Neural-network predictions for real and hypothetical materials (not first-principles results).

When triclinic PbSnLiKF₆ [P-1] is calculated with ML-r2SCAN+U and HSE06, the high-frequency dielectric constant ε_∞ is 2.76.